ML-DD-RSH-CAM predicts that Ag on the Te site in LaAgTe2 [P21/c] (remark: further charges may be stable) has a transition level above valence band (+1/0) of 0.99 eV.

ML-HSE06 predicts that a Br atom occupying a S lattice site in CdInPS [R3m] (remark: further charges may be stable) has a transition level above valence band (+1/0) of 1.58 eV.

ML-r²SCAN with HSE06 band edges predicts that the H interstitial in Ti3Sn7O20 [Cmmm] (remark: further charges may be stable) has a transition level above valence band (+1/0) of 3.14 eV.

ML-HSE06 predicts that As on the Mg site in MgZrAs2Se6 [P-31m] (remark: further charges may be stable) has a transition level above valence band (+1/0) of 0.90 eV.

ML-r²SCAN with HSE06 band edges gives a Pb atom occupying a Tl lattice site in Tl2Mo3O12 [Pbcn] (remark: further charges may be stable) a transition level above valence band (+1/0) of 2.58 eV.

ML-HSE06 predicts that an O atom occupying a N lattice site in Ca7SnN6 [Ibam] (remark: further charges may be stable) has a transition level above valence band (+1/0) of 2.14 eV.

ML-HSE06 gives a Sr atom occupying an Ag lattice site in AgCd2InS4 [I-42m] (remark: further charges may be stable) a transition level above valence band (+1/0) of 1.74 eV.

ML-r²SCAN with HSE06 band edges gives the H interstitial in CaBi6V4O20 [P-1] (remark: further charges may be stable) a transition level above valence band (+1/0) of 2.78 eV.

ML-r²SCAN with HSE06 band edges gives an Al atom occupying a Be lattice site in Ag2BeSiSe4 [I-4] (remark: further charges may be stable) a transition level above valence band (+1/0) of 2.43 eV.

ML-DD-RSH-CAM predicts that the H interstitial in RuPS [P21/c] (remark: further charges may be stable) has a transition level above valence band (+1/0) of 0.78 eV.

ML-HSE06 gives a S atom occupying a P lattice site in Ba3P14 [P21/c] (remark: further charges may be stable) a transition level above valence band (+1/0) of 1.54 eV.

ML-r²SCAN+rVV10 with HSE06 band edges predicts that interstitial H in TeO2 [Pbca] (remark: further charges may be stable) has a transition level above valence band (+1/0) of 2.75 eV.

ML-DD-RSH-CAM gives S on the Cd site in HgCdS2 [P-4m2] (remark: further charges may be stable) a transition level above valence band (+1/0) of 0.93 eV.

ML-r²SCAN with HSE06 band edges gives an O atom occupying a F lattice site in rubidium magnesium trifluoride [P63/mmc] (remark: further charges may be stable) a transition level above valence band (+1/0) of 1.67 eV.

ML-HSE06 predicts that the H interstitial in CsTlSiS3 [C2/m] (remark: further charges may be stable) has a transition level above valence band (+1/0) of 1.82 eV.

ML-HSE06 gives a native O interstitial in Zn(BrH3)CO3 [C2/c] (remark: further charges may be stable) a transition level above valence band (+1/0) of 0.86 eV.

ML-HSE06 predicts that a Ni atom occupying a Ga lattice site in Sr2Ga3RuO9 [P21/m] (remark: further charges may be stable) has a transition level above valence band (+1/0) of 0.48 eV.

ML-HSE06 predicts that the O vacancy in Ba2GeSi2O7 [C2/c] (remark: further charges may be stable) has a transition level above valence band (+1/0) of 1.98 eV.

ML-r²SCAN with HSE06 band edges predicts that a native N interstitial in zinc silicon nitride [Pna21] (remark: further charges may be stable) has a transition level above valence band (+1/0) of 2.20 eV.

ML-r²SCAN with HSE06 band edges gives an Al atom occupying a Zn lattice site in SrZnAsF [P4/nmm] (remark: further charges may be stable) a transition level above valence band (+1/0) of 1.45 eV.

ML-HSE06 predicts that a S atom occupying a N lattice site in Li8N2Se [I41md] (remark: further charges may be stable) has a transition level above valence band (+1/0) of 3.10 eV.

ML-DD-RSH-CAM gives a Zr atom occupying a Pu lattice site in Pu3CuGeSe7 [P63] (remark: further charges may be stable) a transition level above valence band (+1/0) of 1.59 eV.

ML-r²SCAN+rVV10 with HSE06 band edges gives a Sb atom occupying a Si lattice site in silicon(IV) selenide [P21/c] (remark: further charges may be stable) a transition level above valence band (+1/0) of 1.23 eV.

ML-DD-RSH-CAM predicts that Li on S's site in Sr3O2(SO4) [P21/m] (remark: further charges may be stable) has a transition level above valence band (+1/0) of 2.10 eV.

ML-r²SCAN+rVV10 with HSE06 band edges predicts that an I atom occupying a Te lattice site in Na2Cu2NpTe4 [P-1] (remark: further charges may be stable) has a transition level above valence band (+1/0) of 0.69 eV.

ML-DD-RSH-CAM predicts that a P atom occupying a C lattice site in calcium dicarbide [I4/mmm] (remark: further charges may be stable) has a transition level above valence band (+1/0) of 3.38 eV.

ML-HSE06 predicts that a P atom occupying a Si lattice site in carborundum [R3m] (remark: further charges may be stable) has a transition level above valence band (+1/0) of 2.77 eV.

ML-DD-RSH-CAM gives F vacancy in Cs3CaHg2F9 [P-3m1] (remark: further charges may be stable) a transition level above valence band (+1/0) of 5.53 eV.

ML-r²SCAN with HSE06 band edges gives a Mo atom occupying a vanadium lattice site in indium orthovanadate [P2/c] (remark: further charges may be stable) a transition level above valence band (+1/0) of 2.54 eV.

ML-r²SCAN with HSE06 band edges predicts that a Cl atom occupying an O lattice site in Nd2O2(SO4) [C2/c] (remark: further charges may be stable; 4f levels left out) has a transition level above valence band (+1/0) of 5.43 eV.

ML-HSE06 predicts that an Al atom occupying a Zn lattice site in CdZnO2 [Pna21] (remark: further charges may be stable) has a transition level above valence band (+1/0) of 1.58 eV.

ML-DD-RSH-CAM gives the H interstitial in CsLiCu2I4 [I222] (remark: further charges may be stable) a transition level above valence band (+1/0) of 1.86 eV.